At the ML-r2SCAN level, LuNi3B2 in P6/mmm shows a shear modulus of 109 GPa. According to ML-r2SCAN, Nd₃ThO₆I in #12 has a shear modulus of 35.9 GPa. At the ML-r2SCAN level, CaGdAgF₆ in #174 shows a shear modulus of 35.4 GPa. According to ML-r2SCAN, Mg₂Sn₃ in #74 has a shear modulus of 11.4 GPa. According to ML-r2SCAN, AgHoF₄ in #5 has a shear modulus of 29.4 GPa. At the ML-r2SCAN level, Al8CoAgGe7Ir7 in R-3m shows a shear modulus of 49 GPa. At the ML-r2SCAN+rVV10 level, Ba₂CaH₆ in #62 shows a shear modulus of 22.1 GPa. According to ML-r2SCAN+rVV10, NiCo₂S₄ in #91 has a shear modulus of 57 GPa. At the ML-r2SCAN level, P6C3Te2 in C2/m shows a shear modulus of 19.5 GPa. At the ML-r2SCAN level, LuCuS2 in Pnma shows a shear modulus of 36.8 GPa. According to ML-r2SCAN, YScZn₄ in #148 has a shear modulus of 46.3 GPa. At the ML-r2SCAN+rVV10 level, Ag4Sn in I4/m shows a shear modulus of 24.8 GPa. At the ML-r2SCAN+U level, Na2LiMnF5 in Ima2 shows a shear modulus of 22.9 GPa. According to ML-r2SCAN, LiBaCu in #129 has a shear modulus of 7.9 GPa. According to ML-r2SCAN, YAu₂Ga₂ in #139 has a shear modulus of 24.5 GPa. At the ML-r2SCAN+rVV10 level, CsNbTeO6 in Imma shows a shear modulus of 95 GPa. At the ML-r2SCAN+U level, Y₂NiO₄ in #139 shows a shear modulus of 84 GPa. According to ML-r2SCAN, RbNbMoO₆ in #143 has a shear modulus of 21.5 GPa. According to ML-r2SCAN+U, Ni₇GeO₁₆ in #164 has a shear modulus of 50 GPa. According to ML-r2SCAN, La₂NiGeN in #11 has a shear modulus of 33.3 GPa. At the ML-r2SCAN level, YTa₃Fe₄P₉ in #204 shows a shear modulus of 99 GPa. According to ML-r2SCAN, Hf₂ZrSc₁₂N₁₅ in #215 has a shear modulus of 164 GPa. According to ML-r2SCAN, CrNbO₄ in #60 has a shear modulus of 112 GPa. According to ML-r2SCAN, KSc3Ge2N6 in P-3m1 has a shear modulus of 90 GPa. At the ML-r2SCAN level, LuHfNb in P4/nmm shows a shear modulus of 38.0 GPa. At the ML-r2SCAN level, LiSc₃Si₄Pd₂₀ in #15 shows a shear modulus of 53 GPa. According to ML-r2SCAN+rVV10, CuZnO₂ in #12 has a shear modulus of 51 GPa. According to ML-r2SCAN+U, Sr₄MnCoS₆O₁₈ in #14 has a shear modulus of 25.5 GPa. At the ML-r2SCAN+D4 level, Cd₂FeRu(P₂O₇)₂ in #2 shows a shear modulus of 44.0 GPa. According to ML-r2SCAN, Ti₃C₂ in #12 has a shear modulus of 128 GPa. At the ML-r2SCAN level, In2HfZr3N6 in C2/m shows a shear modulus of 67 GPa. At the ML-r2SCAN level, Pd₁₅InB₈ in #8 shows a shear modulus of 43.9 GPa.